Neural-network predictions (not first-principles results)

Calculations on the GaSb₀.₂₅As₀.₇₅/Sn₀.₀₆₂₅Ge₀.₉₃₇₅ heterojunction, pseudomorphic on GaAs(001) with ML-HSE06 + spin-orbit coupling (remark: this method failed a lab check) yield an electron barrier from the first layer into the second of -0.08 eV.